Machine-learning estimates (not first-principles results)

[ML-r²SCAN] YNiGa₃Al in Cmcm, orthorhombic: interband contribution to ε2 at 1.5 eV = 31.7
[ML-r²SCAN] SrAgZn₃ in Cmcm, orthorhombic: interband contribution to ε2 at 1.5 eV = 24.5
[ML-r²SCAN] Mg₃WPt₄ in P4/mmm, tetragonal: interband contribution to ε2 at 1.5 eV = 28.8
[ML-r²SCAN] Ni₃AlAs in C2/m, monoclinic: interband contribution to ε2 at 1.5 eV = 24.1
[ML-r²SCAN] SrPd₄Ru in P4₂/n, tetragonal: interband contribution to ε2 at 1.5 eV = 30.8
[ML-r²SCAN] HfTi₂Ir₃ in P3̄m1, trigonal: interband contribution to ε2 at 1.5 eV = 23.4
[ML-r²SCAN] La₂Pd₂PtBi in P6̄m2, hexagonal: interband contribution to ε2 at 1.5 eV = 20.3
[ML-r²SCAN] LaCa₄Al₂ in Cmmm, orthorhombic: interband contribution to ε2 at 1.5 eV = 17.6
[ML-r²SCAN] Ca₃Pd₇Rh₂ in R3̄m, rhombohedral: interband contribution to ε2 at 1.5 eV = 28.2
[ML-r²SCAN] Sc₆RhZn₂ in P3̄m1, trigonal: interband contribution to ε2 at 1.5 eV = 21.5
[ML-r²SCAN] Pd₂Ag₂Al₃ in R3̄m, rhombohedral: interband contribution to ε2 at 1.5 eV = 4.57
[ML-r²SCAN] Ca₂Ir₂Ga₃ in C2/m, monoclinic: interband contribution to ε2 at 1.5 eV = 18.6